The following values are all machine-learning estimates of the named functional's results, rather than calculations or measurements. Some random noise has been added.

For a system consisting of an interface between amorphous Ho0.7Si0.3O1.41N0.16 and Ge(100) containing Mg substituting for Ge (remark: an idealized interface; a learned potential made the glass), the ML-DFT (r2SCAN) best-site segregation energy is -1.6 eV.
Result for the Ni(001)-on-RuO2(110) interface carrying Si at a dose of 3.8e14 cm^-2 (remark: not checked against measurements), ML-DFT (r2SCAN) level, separation energy per unit area (after relaxation, impurity kept on the side that minimizes the energy): 2.2 J/m².
ML-hybrid DFT (HSE06) predicts the complex binding energy (> 0 is attractive) for neutral pair from neutral constituents for a F–O defect pair (F_i–O_i) in zinc-blende SiGe (chemically ordered alloy) to be 1.5 eV.
ML-r2SCAN+rVV10 puts the interfacial work of separation (both surfaces relaxed, impurity retained by the one that binds it more strongly) for Pd(001)/MoO2(100) with Cl impurities at 1.3e15 cm⁻² between film and substrate (remark: this method has passed no lab check, and failed one on pairs that react) at 2.2 J/m².
The ML-DFT (r2SCAN) functional places the relaxed separation work for Zr-terminated ZrB2(0001) covered first with 4.8 atoms/nm² of B and then with Sr(001) (remark: not checked against measurements) at 2.1 J/m².
Estimated segregation energy (energy change on moving the dopant from inside the semiconductor to its most stable interface site) for a substitutional Sb atom at the interface between ScGe (CrB type) and Si(110) (remark: an idealized interface) (ML-DFT (r2SCAN)): about -1.0 eV.
The entry for a chromium–lanthanum defect pair (Cr_{i}–La_{Si}) in zinc blende Si0.5Ge0.5 (ordered alloy structure) records the ML-hybrid DFT (HSE06) pair binding energy (positive means attraction) for neutral pair from neutral constituents as 1.64 eV.
With ML-r2SCAN+rVV10, the relaxed separation work (lower of the values for leaving the impurity on the film or on the substrate) for Ag(111) deposited over Mn at 0.69 monolayer coverage on Si-terminated V3Si(111) (remark: this method has passed no lab check, and failed one on pairs that react) is about 2.5 J/m².
Property: Eb (positive = bound) for neutral defects; system: Sr on Si's site next to Zn on Si's site in zinc-blende SiGe (F-43m, an ordered alloy); ML-hybrid DFT (HSE06) value: 1.0 eV.
If ML-DFT (r2SCAN) is used for Bi on a host lattice site placed at the amorphous Y2O3-on-SiGe(100) interface (remark: an idealized interface; a learned potential made the glass), the resulting dopant segregation energy (positive if the dopant prefers the semiconductor interior to every interface site) is about -1.14 eV.
For the Ti(0001)/ScN(001) interface with an amount of H equivalent to 0.40 ML (remark: this method failed its lab check), the work of separation at the ML-r2SCAN+rVV10 level of theory is 3.1 J/m².
Applied to the complex formed when the Pd_i defect joins a vacancy whose nearest neighbours include four In in diamond cubic Si (remark: all defects neutral), ML-hybrid DFT (HSE06) gives the binding energy of the added interstitial as 1.6 eV.
The predicted interstitial trapping energy (energy before capture minus energy after, neutral charge states throughout) for one Pd atom in an interstitial position added to the AsV cluster in diamond cubic Si (Fd-3m), using ML-hybrid DFT (HSE06), is 4.0 eV.
